Take the ML-estimated volume per atom of Np0.98Os0.02Ge3 to be 18.83 Å³/atom.

Take the ML-estimated formation enthalpy of Te4Pu5 to be -1.37 eV/atom.